Machine-learning estimates for real and hypothetical materials (not first-principles results).

Compound & Theory & Remark & Estimated Tauc bandgap E$_{g}$ [eV] \\
\hline
amorphous In31La6Se43Si20 & ML-r²SCAN with HSE06's shift & a learned potential made the glass; this method failed a lab check & 1.1 \\